Values estimated by a neural network for real and hypothetical materials

Calculations on Cs2KRhCl6 (P-3m1) (at 300 K) with ML-r2SCAN+rVV10 yield a median relaxation time τ of the heat carriers of 5.9 ps. With ML-r2SCAN, we obtain for dysprosium arsenate (P2/c) (absolute temperature 300 K) a median relaxation time τ of the heat carriers of 10.0 ps. With ML-r2SCAN, we obtain for Ba2Mn2ZnSb2O12 (R-3) (absolute temperature 300 K) a median relaxation time τ of the heat carriers of 16.1 ps. With ML-r2SCAN+rVV10, we obtain for Cu2MgGeTe4 (I-4) (absolute temperature 300 K) a median relaxation time τ of the heat carriers of 60 ps.